Surrogate-model predictions

Q: What does ML-HSE06 give for C on O's site next to interstitial Na in α-Al2O3 (remark: shallow levels aren't counted)?
A: The transition level above valence band (+3/+1) is 2.48 eV.

Q: What does surrogate HSE06 give for the Mn-on-Si substitution next to the Ti-on-Si substitution in β-Si3N4 (P63/m)?
A: The equilibrium binding energy at the valence band's top is 0.16 eV.

Q: What does estimated HSE06 give for Cd occupying one Zn site as a nearest neighbour of one W atom in place of a host In atom in crystalline InGaZnO4, with Ga and Zn ordered in rows?
A: The fixed-charge binding energy for Cd_Zn(0) + W_In(+1) → Cd_Zn–W_In(+1) is 0.05 eV.

Q: What does ML-HSE give for interstitial H next to interstitial vanadium (V, which isn't a vacancy) in zinc-blende InP (F-43m)?
A: The pairing energy for neutral pair from neutral constituents (positive if bound) is 1.19 eV.